Estimated by a model fitted to DFT

compound & theory & remark & work of separation [J/m²] \\
\hline
Pnma TiB(101) on P63/mmc Ti(10-10) & ML-estimated r2SCAN+rVV10 & - & 5.34 \\
KBr(001) covered by Al(001) & ML-estimated r2SCAN+rVV10 & this method failed a lab check: a work of adhesion's change between two substrates & 0.27 \\